Estimated by a model fitted to DFT

alpha-quartz GeO2, B on Ge's site next to F on O's site
functional: ML-estimated HSE06
binding energy of the 0 complex: 2.16 eV

rhombohedral LaAlO3, Mn at a site normally held by La in the first coordination shell of P at a site normally held by La
functional: ML-predicted HSE06
binding energy (positive if they attract) (Mn_La(-1) + P_La(+2) → Mn_La–P_La(+1)): 0.81 eV

zinc monoxide, defect pair of Li in an interstitial position and vanadium in an interstitial position
functional: ML-estimated DFT-HSE06
binding energy (positive if they attract) (Li_i(+1) + vanadium_i(+3) → Li_i–vanadium_i(+4)): -1.19 eV

wurtzite AlN [P63mc], one Ba atom in place of a host Al atom with O at a site normally held by N as its nearest neighbour
functional: ML-estimated HSE06
stabilization energy of the pair in Ba_Al(0) + O_N(+1) → Ba_Al–O_N(+1): 1.21 eV

C, +1 state of the interstitial Mo atom, diamond-cubic
functional: estimated r2SCAN
diffusion barrier: 2.99 eV

HfZrO4 [Pc], Lu_Hf-Y_Hf pair, an ordered alloy
functional: ML-HSE06
complex binding energy, Lu_Hf(0) + Y_Hf(0) → Lu_Hf–Y_Hf(0): 0.74 eV

GaP [F-43m], vanadium migration by the interstitial mechanism, zinc-blende, charge 0
functional: ML-predicted r2SCAN
migration barrier: 1.12 eV

2H-WS2, nearest-neighbour pair of Hf occupying one W site and Mg at a site normally held by W
functional: ML-predicted HSE06
equilibrium binding energy at mid-gap: 0.02 eV

β-Ga2O3, substitutional Hf on the Ga sublattice next to a C_i interstitial
functional: ML-HSE06
remark: shallow levels aren't counted
+2/+1 thermodynamic level (from VBM): 2.74 eV

zinc-blende AlAs, interstitial Zr atoms, q = +4
functional: ML-estimated r2SCAN
hopping barrier for long-range diffusion: 2.23 eV

zinc-blende ZnS, complex of substitutional Cl on the S sublattice and Nb substituting for Zn
functional: ML-estimated HSE06
binding energy (positive if they attract) (Cl_S(+1) + Nb_Zn(+1) → Cl_S–Nb_Zn(+2)): -0.38 eV

A-type La2O3, La vacancy beside substitutional Se on the O sublattice
functional: ML-predicted HSE06
remark: shallow levels aren't counted
thermodynamic +3/+1 level above the valence band: 1.6 eV

monoclinic HfO2, C in place of one Hf atom paired with F substituting for O
functional: ML-estimated HSE06
binding energy (positive if they attract) (C_Hf(-4) + F_O(-1) → C_Hf–F_O(-5)): 2.39 eV

zinc-blende GaSb, interstitial H atom and one Al atom in place of a host Ga atom side by side
functional: estimated HSE06
energy released by the reaction Al_Ga(0) + H_i(-1) → Al_Ga–H_i(-1): 0.2 eV

bixbyite In2O3, nearest-neighbor pair of a Mn interstitial and interstitial C
functional: ML-predicted HSE06
remark: shallow levels aren't counted
transition level for +5/+4 relative to the VBM: 1.11 eV

4H-SiC, Cl interstitial and Ga substituting for C on neighbouring sites
functional: surrogate HSE06
equilibrium binding energy at mid-gap: 1.05 eV

MgO [Fm-3m], vacancy left by a missing Mg atom directly beside the Fe_Mg substitutional defect
functional: estimated HSE06
remark: shallow levels aren't counted
charge transition level (-1/-2) below the conduction band minimum: 2.2 eV

wurtzite GaN, Cd on the Ga sublattice and interstitial Fe side by side
functional: ML-estimated HSE06
binding energy (Fermi level at mid-gap): 0.79 eV

CuAu-I ordered InGaAs2 [P-4m2], Al occupying one In site as a nearest neighbour of Br on the As sublattice, an ordered alloy
functional: ML-estimated HSE06
complex binding energy, Al_In(0) + Br_As(+2) → Al_In–Br_As(+2): -0.07 eV

ZB GaAs, Fe on Ga's site next to interstitial Ga
functional: ML-HSE06
pair binding energy at total charge +2: 1.76 eV

garnet Y3Al5O12, S_O + V_O complex with charge +2
functional: surrogate HSE06
energy barrier for diffusion (excluding formation): 1.69 eV

α-Al2O3, N_O substitution beside As on the O site
functional: estimated HSE06
remark: shallow levels aren't counted
ε(+2/+1) above the valence band maximum: 2.33 eV

bulk 2H-MoS2, nearest-neighbor pair of interstitial Fe and Mg substituting for Mo
functional: ML-HSE06
remark: shallow levels aren't counted
transition level below conduction band (-1/-2): 0.12 eV

α-quartz SiO2, Zr substituting for Si adjacent to substitutional Be on the Si site
functional: estimated HSE06
binding energy of the complex formed via Be_Si(+1) + Zr_Si(0) → Be_Si–Zr_Si(+1): 0.9 eV